# Properties predicted by machine learning for materials that may not exist (not simulated directly)

When a CuAu(101) coating on Li3PO4(010) (lithiophosphate type) is calculated with ML-r2SCAN+rVV10 (remark: this method failed a lab check), the work of separation is 0.57 J/m². We ran ML-r2SCAN+rVV10 on a Pt(001) coating on Ru-ended RuSi(111) (caesium chloride type) (remark: this method failed a lab check) and found that its work of separation is 4.34 J/m². When Re(0001) on V-ended V2AlC(0001) (211 MAX structure) is calculated with ML-r2SCAN+rVV10 (remark: this method failed a lab check), the work of separation is 5.85 J/m². We ran ML-r2SCAN+rVV10 on a Re(0001) coating on MgTiO3(10−14) (ilmenite type) (remark: this method failed a lab check) and found that its work of separation is 1.40 J/m².